At the ML-HSE level, orthorhombic AmBa$_{2}$O$_{4}$ (Pbam, #55) shows a predicted electronic band gap of 2.40 eV.